ML-PBEsol+U gives Sc2Cu2O5 (space group Pbam) (remark: without LO-TO splitting) an ω_max(Γ) of 667 cm-1.

ML-r²SCAN predicts that Ti3Al8Ga4O24 (space group Pc) has an optical dielectric constant of 3.95.